Values estimated by a neural network for known or invented materials (not first-principles results).

[ML-r2SCAN+rVV10] NiAl(110)/MoO2(100) interface (remark: this method failed a lab check): work of interfacial separation per unit area = 1.6 J/m^2
[ML-r2SCAN+rVV10] Hf(0001) on Mo-ended MoC(0001) (tungsten carbide structure) (remark: this method failed a lab check): work of interfacial separation per unit area = 4.6 J/m^2
[ML-r2SCAN+rVV10] Cr(110)/MgB2(10−11) interface (remark: this method failed a lab check): work of interfacial separation per unit area = 3.4 J/m^2
[ML-r2SCAN+rVV10] Rh(001) on HfN(001) (rock salt structure) (remark: this method failed a lab check): work of interfacial separation per unit area = 4.5 J/m^2